# Predictions of a model fitted to DFT for materials that may not exist

Task: estimate the ML-HSE06 + SOC result for the InAs/AlAs0.125Sb0.875 heterojunction grown on AlSb(001) (remark: this method failed a lab check).
Answer: valence band step from AlAs0.125Sb0.875 to InAs -0.09 eV

Q: What does ML-HSE06 + SOC give for AlAs0.5Sb0.5/In0.875Ga0.125As0.8125P0.1875 on GaSb(001) (remark: this method failed a lab check)?
A: The valence band step from In0.875Ga0.125As0.8125P0.1875 to AlAs0.5Sb0.5 is 0.01 eV.

Task: estimate the ML-HSE06 + SOC result for the In0.5Ga0.5As0.5625P0.4375/Al0.125Ga0.875As0.0625Sb0.9375 heterojunction grown on InP(001) (remark: this method failed a lab check).
Answer: valence band step from Al0.125Ga0.875As0.0625Sb0.9375 to In0.5Ga0.5As0.5625P0.4375 -0.84 eV

Q: What does ML-HSE06 + SOC give for the Zn0.125Cd0.875S0.5Te0.5/Hg0.0625Mg0.9375S heterojunction grown on InP(110) (remark: this method failed a lab check)?
A: The valence band step from Hg0.0625Mg0.9375S to Zn0.125Cd0.875S0.5Te0.5 is 1.60 eV.

Q: What does ML-HSE06 + SOC give for the GaAs0.3125Sb0.6875/AlAs0.3125Sb0.6875 heterojunction grown on InP(001) (remark: this method failed a lab check)?
A: The valence band step from AlAs0.3125Sb0.6875 to GaAs0.3125Sb0.6875 is 0.44 eV.

Q: What does ML-HSE06 + SOC give for Al0.5625Ga0.4375As/Al0.0625Ga0.9375P0.9375Sb0.0625 on AlAs(001) (remark: this method failed a lab check)?
A: The valence band step from Al0.0625Ga0.9375P0.9375Sb0.0625 to Al0.5625Ga0.4375As is -0.16 eV.

Task: estimate the ML-HSE06 + SOC result for Al0.8125Ga0.1875As/In0.5Al0.5As on GaAs(001) (remark: this method failed a lab check).
Answer: valence band step from In0.5Al0.5As to Al0.8125Ga0.1875As -0.34 eV

Q: What does ML-HSE06 + SOC give for GaSb/In0.6875Al0.3125As on AlSb(001) (remark: this method failed a lab check)?
A: The valence band step from In0.6875Al0.3125As to GaSb is 0.59 eV.

Task: estimate the ML-HSE06 + SOC result for the InAs0.625P0.375/AlAs0.4375Sb0.5625 heterojunction grown on AlP(001) (remark: this method failed a lab check).
Answer: valence band step from AlAs0.4375Sb0.5625 to InAs0.625P0.375 -0.17 eV

Q: What does ML-HSE06 + SOC give for the Si0.125Ge0.875/Si0.1875Ge0.8125 heterojunction grown on GaAs(001) (remark: this method failed a lab check)?
A: The valence band step from Si0.1875Ge0.8125 to Si0.125Ge0.875 is 0.05 eV.

Task: estimate the ML-HSE06 + SOC result for In0.25Al0.75As0.375Sb0.625/InAs0.625P0.375 on InP(001) (remark: this method failed a lab check).
Answer: valence band step from InAs0.625P0.375 to In0.25Al0.75As0.375Sb0.625 0.39 eV

Q: What does ML-HSE06 + SOC give for the Al0.8125Ga0.1875As0.75Sb0.25/In0.125Al0.875As0.125P0.875 heterojunction grown on GaAs(001) (remark: this method failed a lab check)?
A: The valence band step from In0.125Al0.875As0.125P0.875 to Al0.8125Ga0.1875As0.75Sb0.25 is 0.85 eV.

Task: estimate the ML-HSE06 + SOC result for the In0.3125Ga0.6875As0.125Sb0.875/InSb heterojunction grown on GaSb(110) (remark: this method failed a lab check).
Answer: valence band step from InSb to In0.3125Ga0.6875As0.125Sb0.875 -0.34 eV

Task: estimate the ML-HSE06 + SOC result for the Ge/Si0.875Ge0.125 heterojunction grown on Si0.5Ge0.5(001) (remark: this method failed a lab check).
Answer: valence band step from Si0.875Ge0.125 to Ge 0.73 eV

Q: What does ML-HSE06 + SOC give for In0.5Al0.5As0.8125Sb0.1875/GaSb on Al0.8125Ga0.1875Sb(001) (remark: this method failed a lab check)?
A: The valence band step from GaSb to In0.5Al0.5As0.8125Sb0.1875 is -0.54 eV.

Q: What does ML-HSE06 + SOC give for In0.5Al0.0625Ga0.4375As0.75P0.25/InP on InP(001) (remark: this method failed a lab check)?
A: The valence band step from InP to In0.5Al0.0625Ga0.4375As0.75P0.25 is 0.35 eV.